Surrogate-model predictions

crystal & theory & remark & work of separation [J/m²] \\
\hline
R3m NiS(10$\bar{1}$1)/Pm$\bar{3}$n Mo$_{3}$Si(100) stack & surrogate r2SCAN+rVV10 & - & 3.4 \\
P63/mmc NbSe2(0001) on C2/m CoGe(100) & surrogate r2SCAN+rVV10 & - & 1.1 \\
Sr-terminated SrMoO$_{3}$(001) covered by Sr(111) & surrogate r2SCAN+rVV10 & this method has passed no lab check, and failed one on pairs that react & 0.9 \\
I$\bar{4}$ ZnAl$_{2}$Te$_{4}$(100)/Cmc2$_{1}$ Sr$_{2}$Nb$_{2}$O$_{7}$(010) stack & surrogate r2SCAN+rVV10 & - & 0.2 \\
I4/mcm Fe2B(001) on P6/mmm YB2(10-11) & surrogate r2SCAN+rVV10 & - & 3.7 \\
F$\bar{4}$3m ScNiSb(110)/F$\bar{4}$3m CdS(110) stack & surrogate r2SCAN+rVV10 & - & 1.9 \\
Fm-3m Al(111) on R-3 MgTiO3(0001) & surrogate r2SCAN+rVV10 & this method failed a lab check: work of separation & 1.3 \\
Fm$\bar{3}$m NaCl(110)/R$\bar{3}$m Ba$_{3}$V$_{2}$O$_{8}$(01$\bar{1}$2) stack & surrogate r2SCAN+rVV10 & - & 0.9 \\
R$\bar{3}$m CuInO$_{2}$(01$\bar{1}$2)/F$\bar{4}$3m ScPdSb(110) stack & surrogate r2SCAN+rVV10 & - & 2 \\
P3121 AlAsO4(01-12) on P42/mnm SnO2(110) & surrogate r2SCAN+rVV10 & - & 1.5 \\
Cmcm SrSn(001) on Fm-3m Ir(110) & surrogate r2SCAN+rVV10 & - & 3 \\
Fd$\bar{3}$m LaRh$_{2}$(110)/Pm$\bar{3}$m VTc(110) stack & surrogate r2SCAN+rVV10 & - & 4.4 \\
P4/mmm TaRu(111) on R-3m RbTbSe2(10-11) & surrogate r2SCAN+rVV10 & this method failed a lab check: work of separation & 1.5 \\
Im-3m Cr(100) on Pm-3m RuAl(111) & surrogate r2SCAN+rVV10 & - & 4.9 \\
P6$_{3}$/mmc NiSb(10$\bar{1}$1)/P6/mmm ZrB$_{2}$(0001) stack & surrogate r2SCAN+rVV10 & - & 3.7 \\
Pm$\bar{3}$n V$_{3}$Sb(110)/Fm$\bar{3}$m Pt(110) stack & surrogate r2SCAN+rVV10 & - & 7.1 \\
P6$_{3}$/mmc Hf(10$\bar{1}$1)/F$\bar{4}$3m ZnSe(100) stack & surrogate r2SCAN+rVV10 & this method failed a lab check: work of separation & 2.3 \\
R-3m Sr2NI(0001) on Pnma YCuS2(001) & surrogate r2SCAN+rVV10 & - & 1 \\
I4/mcm W$_{2}$B(001)/Pca2$_{1}$ Bi$_{2}$MoO$_{6}$(110) stack & surrogate r2SCAN+rVV10 & this method failed a lab check: work of separation & 2.6 \\
Nb$_{2}$C(0001) covered by RuAl(110) & surrogate r2SCAN+rVV10 & this method has passed no lab check, and failed one on pairs that react & 5 \\
I4/mcm Cr$_{5}$B$_{3}$(001)/Pm$\bar{3}$m ScPd$_{3}$(100) stack & surrogate r2SCAN+rVV10 & - & 4.6 \\
LaAlO$_{3}$(11$\bar{2}$0) covered by CuZn(110) & surrogate r2SCAN+rVV10 & this method failed a lab check: a work of adhesion's change between two substrates & 1.1 \\
R-3m Pt3Te4(0001) on Pmmn Cu3Al(021) & surrogate r2SCAN+rVV10 & - & 1.2 \\
I4/mmm In(101)/P6$_{3}$22 Ni$_{3}$N(10$\bar{1}$1) stack & surrogate r2SCAN+rVV10 & - & 3.2 \\
Cmcm HfTe$_{5}$(010)/P$\bar{6}$m2 NbN(10$\bar{1}$1) stack & surrogate r2SCAN+rVV10 & - & 1.7 \\
I4/m Nb$_{5}$Se$_{4}$(110)/P4/nmm InBi(001) stack & surrogate r2SCAN+rVV10 & - & 0.6 \\
C2/c Pd$_{5}$B$_{2}$(100)/Fm$\bar{3}$m Al(110) stack & surrogate r2SCAN+rVV10 & - & 3.9 \\
Pm$\bar{3}$m BaMoO$_{3}$(100)/Pnma CaZrO$_{3}$(010) stack & surrogate r2SCAN+rVV10 & this method failed a lab check: work of separation & 2.7 \\
P4/nmm BiOF(001)/I4/mmm Ba$_{2}$PbO$_{4}$(001) stack & surrogate r2SCAN+rVV10 & - & 0.7 \\
P4/mmm Ba$_{2}$Nb$_{5}$O$_{9}$(001)/Cmcm CaTi$_{2}$O$_{4}$(021) stack & surrogate r2SCAN+rVV10 & - & 2.2 \\
Pnma CaTiO$_{3}$(100)/Fd$\bar{3}$m Lu$_{2}$Sn$_{2}$O$_{7}$(110) stack & surrogate r2SCAN+rVV10 & - & 1 \\
P$\bar{6}$m2 WC(10$\bar{1}$0)/Fm$\bar{3}$m TiC(100) stack & surrogate r2SCAN+rVV10 & - & 3.2 \\